Estimated by a model fitted to DFT

Fd-3m Ge(110) with a P63/mmc Ti2AlC(0001) overlayer
functional: ML-estimated r²SCAN+rVV10
remark: this method failed a lab check: work of separation
work of separation per unit area: 3.7 J m-2

Pnnm FeP2(101) on Pnma LaBO3(100)
functional: ML-estimated r²SCAN+rVV10
work of separation per unit area: 1 J m-2

F-43m ZnS(110) with a Pm-3m TlBr(100) overlayer
functional: ML-estimated r²SCAN+rVV10
work of separation per unit area: 0.4 J m-2

I4/mmm Bi2O2Se(101) on P-6m2 GaSe(0001)
functional: ML-estimated r²SCAN+rVV10
work of separation per unit area: 0.3 J m-2